Estimates for ideal, clean interfaces

## hexagonal Nb$_{4}$AlC$_{3}$(0001)/tetragonal AgGaSe$_{2}$(101) interface
ML-predicted r2SCAN+rVV10 results
remark: this method failed a lab check: work of separation
work of separation: 2.51 J/m²

## hexagonal NiAs(10-10)/orthorhombic ScAlN$_{2}$(110) [wurtzite (10-10)] interface
ML-predicted r2SCAN+rVV10 results
remark: this method failed a lab check: work of separation
work of separation: 1.27 J/m²

## L12 CuAu$_{3}$(111)/orthorhombic ScAlN$_{2}$(100) [wurtzite (11-20)] interface
ML-predicted r2SCAN+rVV10 results
remark: this method failed a lab check: work of separation
work of separation: 1.67 J/m²

## orthorhombic V$_{3}$B$_{4}$(001)/tetragonal TaO$_{2}$(100) interface
ML-predicted r2SCAN+rVV10 results
work of separation: 3.29 J/m²